amorphous SiO₂/HfO₂ with a mixed-oxide dipole layer (50% Mg, 50% Yb, 3.6×10¹⁴ cations/cm²)
functional: ML-r2SCAN
remark: a learned potential made the glass; this method failed a lab check; the HfO2 is largely crystalline
ΔVt: -0.31 V

Ag2MgSiTe4 (I-4), neutral Te vacancy, Te-rich
functional: ML-r2SCAN+rVV10
formation energy: 2.2 eV

Sc₂TeH₂I₁₀ (P1̄, #2)
functional: ML-r2SCAN+rVV10
effective mass (holes): 1.8 m_e

N₄Se₂S (R3̄m, #166), (101̄7)-oriented surface
functional: ML-r2SCAN+rVV10
surface energy: 0.2 J/m2

Ca₂[Y₃O₃(OH)₆](OH)·3H₂O (P1̄, #2)
functional: ML-r2SCAN
average electron effective mass: 0.6 m_e

Al4SiSn2 (P63/mmc)
functional: ML-r2SCAN
E_f: 0.2 eV/atom

CsTi₉C₆O₆ (R3m, #160), (112̄3)-oriented surface
functional: ML-r2SCAN
surface energy: 0.8 J/m2

Al₅Be₂ (I4/mmm, #139), (112)-oriented surface
functional: ML-LDA
surface energy: 1.2 J/m2

UZn₉Te₂O₁₈ (R3, #146)
functional: ML-r2SCAN
static εr: 18

SrPb2Hf2S7 (Cmc21)
functional: ML-r2SCAN
static εr: 44

Mn₂RuIr₆ (P1̄, #2), (11̄0)-oriented surface
functional: ML-r2SCAN
N adsorption energy (r2SCAN): -0.9 eV

NiTiIrO6 (P-1)
functional: ML-r2SCAN+U
predicted bandgap: 0.4 eV